Machine-learning estimates, not calculations

Cmcm Y3Ge4(001) on F-43m InSb(110) by ML-estimated r2SCAN+rVV10 (remark: this method failed a lab check: work of separation) -> W_sep 1.1 J m-2
Ho(10-10) [P6₃/mmc] on a Ti₂AlN(0001) [P6₃/mmc] substrate by ML-estimated r2SCAN+rVV10 -> W_sep 3.3 J m-2
Mg(0001) [P6₃/mmc] on a CoAl(110) [Pm-3m] substrate by ML-estimated r2SCAN+rVV10 -> W_sep 2.3 J m-2
Ni₃B(001) [Pnma] on a NbB₂(11-20) [P6/mmm] substrate by ML-estimated r2SCAN+rVV10 -> W_sep 5.6 J m-2
CuPd(110)/TaC(110) (rock salt structure) by ML-estimated r2SCAN+rVV10 (remark: this method has passed no lab check, and failed one on pairs that react) -> W_sep 4 J m-2
Nb₅Si₃(100) [I4/mcm] on a Bi₄Ge₃O₁₂(100) [I-43d] substrate by ML-estimated r2SCAN+rVV10 (remark: this method failed a lab check: work of separation) -> W_sep 2.4 J m-2
Fm-3m LaMg3(110) on P63/mmc NbSe2(0001) by ML-estimated r2SCAN+rVV10 -> W_sep 1.9 J m-2
MoTe₂(001) [P2₁/m] on a C(110) [Fd-3m] substrate by ML-estimated r2SCAN+rVV10 (remark: this method failed a lab check: work of separation) -> W_sep 0.5 J m-2
MoB₂(10-14) [R-3m] on a RbF(100) [Fm-3m] substrate by ML-estimated r2SCAN+rVV10 (remark: this method failed a lab check: work of separation) -> W_sep 0.6 J m-2
Sb₂S₃(100) [Pnma] on a GdTaO₄(001) [P2/c] substrate by ML-estimated r2SCAN+rVV10 -> W_sep 0.4 J m-2
NbAu₂(11-20) [P6/mmm] on a MoSe₂(0001) [P6₃/mmc] substrate by ML-estimated r2SCAN+rVV10 (remark: this method failed a lab check: work of separation) -> W_sep 1.2 J m-2
Pm-3m HoTl(110) on Pm-3m HoMg(100) by ML-estimated r2SCAN+rVV10 -> W_sep 2 J m-2